C₁₀H₁₂VN₄P₄ (P2₁)
functional: ML-r2SCAN+rVV10
hole mass: 19.7 m_e